Estimates, from a fitted model

Columns: ML-estimated atomic volume [Å³]; ML-estimated enthalpy of formation [eV/atom]
O5Sm2SrZn | 13.9 -3.21
Sm2SiBi2O8 | 14.2 -2.69
HfFe (No. 221) | 15.7 -0.29
CsMn2S3 (No. 63) | 26 -1.17
K2.4Cs0.6TbSi3H2O10 | 14.4 -2.76
CsFe3K6S2O14 | 16.6 -1.97
Rb3Al2InP4 | 28 -0.69
BaV2As2O9 | 13.7 -2.25
Yb3Mo7 | 18.8 0.02
Cs2OsN2.91Al0.09Cl3O5 | 22 -0.85
AgH3Ge2N2O3 (No. 11) | 11.9 -0.84
CaZnO2 | 12.4 -2.52
Zr2S3N4O4 | 17.0 -1.22
Tb6NiS10 | 21 -2.08
HoP3 | 19.2 -0.89
Au3Gd7 | 27 -0.61
Na2Ga2As2S9 | 24 -0.69
TeBH5Ru6Cl4O2 | 14.7 -0.63
LiCa2VO6 | 12.9 -2.78
TeH6B2SCl4 | 17.6 -0.52
Ni0.9Ta0.1 | 11.4 -0.17
Cd3As2F12 | 14.6 -2.22
Zn16O7 | 13.9 -0.87
PrCd3As3 | 25 -0.57
ZnCr4HgS8 | 18.5 -0.86
SrCaP2O7 | 13.3 -3.12
Hf2Co4N3 | 10.8 -0.83
O6S2N3F4 | 14.1 -0.77
Y3Ta2AlO11 | 12.1 -3.61
K6Sb4Ba3S16 | 29 -1.17
EuNiGeH | 15.8 -0.64
Ge2B2C10Cl2O11 | 17.0 -0.91